ML-r2SCAN meta-GGA predicts that YNi4GeSb2 (P4/mmm) has a bare conduction-electron plasma energy Ep of 4.33 eV.
ML-r2SCAN meta-GGA predicts that SmTa3Be6Co4B7 (P3m1) has a bare conduction-electron plasma energy Ep of 2.37 eV.
ML-r2SCAN meta-GGA gives Hf2FePt9 (P4/mmm) a bare conduction-electron plasma energy Ep of 2.66 eV.
ML-r2SCAN meta-GGA predicts that intermetallic Mg3Ga2Sn (P4/mmm) has a bare conduction-electron plasma energy Ep of 9.29 eV.
ML-r2SCAN meta-GGA gives Ti6Ir5Pd (Cmmm) a bare conduction-electron plasma energy Ep of 4.30 eV.
ML-r2SCAN meta-GGA predicts that intermetallic La2Pd3AuGa4 (P-4m2) has a bare conduction-electron plasma energy Ep of 4.45 eV.
ML-r²SCAN+rVV10 predicts that strontium platinum phosphide (Sr6PtP2) (C2/m) has a bare conduction-electron plasma energy Ep of 1.80 eV.
ML-r2SCAN meta-GGA predicts that ErZnAl (P63/mmc) has a bare conduction-electron plasma energy Ep of 4.76 eV.
ML-r2SCAN meta-GGA predicts that intermetallic La2Au3Al4Re (P-4m2) has a bare conduction-electron plasma energy Ep of 3.56 eV.
ML-r2SCAN meta-GGA predicts that strontium bismuth rhodium oxide (Sr2BiRhO6) (Fm-3m) has a bare conduction-electron plasma energy Ep of 2.02 eV.
ML-r²SCAN+rVV10 gives intermetallic MgNi2Bi (P-3) a bare conduction-electron plasma energy Ep of 3.73 eV.
ML-r2SCAN meta-GGA predicts that Ca3Rh4Sr4 (I-43m) has a bare conduction-electron plasma energy Ep of 1.62 eV.